Estimated by a model fitted to DFT

When the Al_Si-Cl_C complex in 4H-SiC (P63mc) is calculated with ML-predicted HSE06 (remark: shallow levels aren't counted), the energy of the +1/0 transition above the valence band top is 2.52 eV.
When Zn at a Ge site beside a Be atom occupying a Ge site in α-quartz GeO2 (P3121) is calculated with estimated HSE06 (remark: shallow levels aren't counted), the -2/-3 charge-state transition energy above the VBM is 4 eV.
We ran estimated HSE06 on a nearest-neighbor pair of substitutional scandium on the silicon sublattice and arsenic substituting for oxygen in α-quartz SiO2 (remark: shallow levels aren't counted) and found that its E(+1/0) − E_VBM is 2.75 eV.
We ran ML-predicted HSE06 on Cr at an interstitial site immediately neighbouring a single Li atom replacing Al in corundum (Al2O3) (remark: shallow levels aren't counted) and found that its ε(+3/+2) − E_V is 0.27 eV.